# Estimates from a network trained on simulations for possibly hypothetical materials (not calculations)

HfSiO₄–crystalline TiC interface, with 4.5 interfacial O atoms per nm²
functional: ML-r2SCAN meta-GGA
remark: a learned potential made the glass; this method failed a lab check
effective work function of the metal on the dielectric: 3.91 eV